| crystal | symmetry | theory | εs |
|---|---|---|---|
| SrMg2F6 | P4/mmm, no. 123 | ML-r2SCAN and HSE06 | 6.11 |
| La5AlMoN8 | Pbcn | ML-DFT-r2SCAN | 34.3 |
| BeNb3O8 | P21/c, no. 14 | ML-DFT-r2SCAN | 30.7 |
| BaEr2Fe3Rh4S13 | P21 | ML-r2SCAN and PBEsol+U | 23.0 |